# Estimates from a network trained on simulations for known or invented materials (not simulated directly)

SrTiO₃(100) (Pm3̄m)/BiGaO₃(010) (Pcca), fit 3; ML-r2SCAN+rVV10 with HSE06 band edges; conduction band offset ΔE_c (positive if lower in BiGaO₃) 0.0 eV
Tl(0001) (P6₃/mmc)/SrO(100) (Fm3̄m); ML-r2SCAN+rVV10; shortest distance across the interface 2.7 Å
AgGaTeO in Cc, at 300 K; ML-r2SCAN+rVV10; v_median of heat-carrying phonons 1.6 km/s
AmGeO₄ in #14; ML-DFT (r2SCAN); C12 107 GPa
NiNbTcO₇ in #148; ML-r2SCAN+U+rVV10; min(E_non-FM) − E_FM -2 meV per magnetic atom
ScTi₄S₈ in #12; ML-DFT (r2SCAN); transverse sound velocity 3.7 km/s
LaAuSb₂ in #191; ML-rev-vdW-DF2; atomic volume 26 Å³/atom
Na₂CuNb₆Cl₁₈ in #148, absolute temperature 300 K; ML-r2SCAN+U; κ_lat 0.9 W m⁻¹ K⁻¹
Fr₂Zr(PO₄)₂ in #164; ML-DFT (r2SCAN); atomic volume 18 Å³/atom
BaNa₂F₈ in #97; ML-r2SCAN shifted to the HSE06 gap; long-wavelength limit of the optical refractive index n_∞ 1.6
ScIr8 in I4/mmm; ML-DFT (r2SCAN); B/G ratio 1.7
CaCu₂F₈ in #124; ML-DFT (r2SCAN); Θ_D from the first moment of the phonon DOS 570 K
C₄H₂CoN₂O₅S in #4; ML-r2SCAN+rVV10; density of states effective mass of holes 13 m_e
Ba₄Zr₄O₁₁ in #1, absolute temperature 300 K; ML-DFT (r2SCAN); C_V 2.2 MJ/(m³ K)
Rb5SbS4 in C2/m; ML-r2SCAN + SOC; spin splitting ΔE_VB 0.0 meV
Nb2NiTe5 in Cmcm; ML-r2SCAN+rVV10; C12 14 GPa
Cu7AuBi2Sb2 in I4/mmm; ML-DFT (r2SCAN); interband ε_2 at 1 eV 47
Zr₈Ti₆Ni₄Ru₃Rh₂ in #55; ML-DFT (r2SCAN); first (lowest) plasmon energy 14 eV
KIr2Si2 in I4/mmm; ML-DFT-PBEsol; min(E_non-FM) − E_FM 0 meV per magnetic atom
MgBeAl₄Se₂S₆ in #2; ML-DFT (r2SCAN); highest LO phonon frequency at Γ 565 cm-1
I4/m Ga2Te5(101) on Cmc21 Bi2SiO5(100); ML-r2SCAN+rVV10 with HSE06 band edges; conduction band offset ΔE_c (positive if lower in Bi₂SiO₅) 0.1 eV
Sc₄PtGa₂Al in #166; ML-DFT (r2SCAN); density ρ 6.0 g/cm3
C(0001) (P6₃/mmc)/LaYO₃(001) (Pnma); ML-r2SCAN+rVV10; shortest distance across the interface 3.0 Å
InLa₃Sb₄ in #65; ML-r2SCAN+rVV10; atomization energy per atom 4.4 eV/atom